# Estimates from a network trained on simulations for real and hypothetical materials

With ML-r2SCAN, we obtain for the In impurity in Ag at T = 600 K a free energy of segregation to grain boundaries of -0.12 eV. Calculations on the S impurity in Cu at T = 700 K with ML-r2SCAN yield a free energy of segregation to grain boundaries of -0.96 eV.